Estimates for ideal, clean interfaces

When a monoclinic TaSb2(001)/cubic LaNi2(111) stack is calculated with surrogate r2SCAN+rVV10, the work of separation W_sep is 2.48 J/m².

When R3c BiFeO3(11-20) on Cmcm Sr2Ta2O7(010) is calculated with surrogate r2SCAN+rVV10, the work of separation W_sep is 1.14 J/m².

We ran surrogate r2SCAN+rVV10 on the K(110)/SrO(110) (rock salt type) interface (remark: this method failed a lab check: a work of adhesion's change between two substrates) and found that its work of separation W_sep is 0.76 J/m².

When a tetragonal Sn(100)/cubic ZnTe(100) stack is calculated with surrogate r2SCAN+rVV10 (remark: this method failed a lab check: work of separation), the work of separation W_sep is 0.57 J/m².

We ran surrogate r2SCAN+rVV10 on a bcc Cs(100)/cubic Ir(100) stack and found that its work of separation W_sep is 1.71 J/m².

When a tetragonal BaCu2O2(100)/cubic CdS(110) stack is calculated with surrogate r2SCAN+rVV10, the work of separation W_sep is 0.82 J/m².

We ran surrogate r2SCAN+rVV10 on an α-Ga(111)/hexagonal Hf(0001) stack and found that its work of separation W_sep is 3.29 J/m².

We ran surrogate r2SCAN+rVV10 on a bct In(001)/monoclinic LuTaO4(11-1) stack (remark: this method failed a lab check: work of separation) and found that its work of separation W_sep is 0.38 J/m².

We ran surrogate r2SCAN+rVV10 on a cubic TmAu(100)/SiC(110) (F-43m) stack (remark: this method failed a lab check: work of separation) and found that its work of separation W_sep is 3.47 J/m².

When an orthorhombic YGe(111)/Cu3Au-type NbIr3(100) stack is calculated with surrogate r2SCAN+rVV10, the work of separation W_sep is 4.21 J/m².

When a tetragonal BaSe3(001)/rhombohedral BaSnF6(10-10) stack is calculated with surrogate r2SCAN+rVV10, the work of separation W_sep is 0.48 J/m².

When P63/mmc Os(10-11) on P63/mmc Na3As(10-10) is calculated with surrogate r2SCAN+rVV10 (remark: this method failed a lab check: work of separation), the work of separation W_sep is 1.63 J/m².

When a tetragonal TaO2(110)/cubic InP(111)A stack is calculated with surrogate r2SCAN+rVV10 (remark: this method failed a lab check: work of separation), the work of separation W_sep is 1.51 J/m².

We ran surrogate r2SCAN+rVV10 on a cubic GaSb(110)/rhombohedral RbNdSe2(10-14) stack and found that its work of separation W_sep is 0.39 J/m².

We ran surrogate r2SCAN+rVV10 on a tetragonal SmSF(001)/hexagonal BaAgP(10-10) stack and found that its work of separation W_sep is 0.6 J/m².

When a L12 TmIn3(100)/B2 PrHg(110) stack is calculated with surrogate r2SCAN+rVV10, the work of separation W_sep is 1.8 J/m².

We ran surrogate r2SCAN+rVV10 on an orthorhombic LaYO3(100)/tetragonal TlInTe2(110) stack and found that its work of separation W_sep is 1 J/m².

When Pd(111) on BN(110) (zinc blende structure) is calculated with surrogate r2SCAN+rVV10 (remark: this method failed its lab check), the work of separation W_sep is 1.79 J/m².

When P-62m TaN(10-10) on Imm2 Cu2GeTe3(010) is calculated with surrogate r2SCAN+rVV10, the work of separation W_sep is 2.14 J/m².

We ran surrogate r2SCAN+rVV10 on Sn(100) on SiO2(001) (α-cristobalite structure) (remark: this method failed a lab check: a work of adhesion's change between two substrates) and found that its work of separation W_sep is 1.15 J/m².

When a cubic MgAg(111)/rhombohedral RbSmS2(10-14) stack is calculated with surrogate r2SCAN+rVV10 (remark: this method failed a lab check: work of separation), the work of separation W_sep is 0.93 J/m².

We ran surrogate r2SCAN+rVV10 on a trigonal Ta2C(0001)/tetragonal BaO2(001) stack (remark: this method failed a lab check: work of separation) and found that its work of separation W_sep is 5.88 J/m².

When Im-3m V(110) on Pnma LaAsTe(100) is calculated with surrogate r2SCAN+rVV10 (remark: this method failed a lab check: work of separation), the work of separation W_sep is 2.4 J/m².

We ran surrogate r2SCAN+rVV10 on a cubic BaMoO3(100)/cubic Cu3NbS4(100) stack (remark: this method failed a lab check: work of separation) and found that its work of separation W_sep is 1.4 J/m².

When I41/a CaZnF4(001) on P42/mnm TiO2(100) is calculated with surrogate r2SCAN+rVV10, the work of separation W_sep is 0.95 J/m².

When a cubic Sc3InN(110)/body-centered cubic Na(110) stack is calculated with surrogate r2SCAN+rVV10, the work of separation W_sep is 0.87 J/m².

We ran surrogate r2SCAN+rVV10 on an orthorhombic Ca2Ge(011)/orthorhombic YF3(101) stack and found that its work of separation W_sep is 0.92 J/m².

We ran surrogate r2SCAN+rVV10 on a hexagonal perovskite Ba5Nb4O15(0001)/cubic Ba2MgWO6(111) stack and found that its work of separation W_sep is 1.88 J/m².

When P63/mmc NiSb(10-11) on R-3m Sb2Te3(0001) is calculated with surrogate r2SCAN+rVV10 (remark: this method failed a lab check: work of separation), the work of separation W_sep is 1.04 J/m².

We ran surrogate r2SCAN+rVV10 on a cubic ZrMo2(111)/L12 TmIn3(100) stack and found that its work of separation W_sep is 3.5 J/m².

We ran surrogate r2SCAN+rVV10 on a cubic YB6(111)/L12 PaIr3(111) stack and found that its work of separation W_sep is 4.77 J/m².

When the Pd(001)/SrF2(111) (fluorite type) interface is calculated with surrogate r2SCAN+rVV10 (remark: this method failed a lab check: a work of adhesion's change between two substrates), the work of separation W_sep is 0.62 J/m².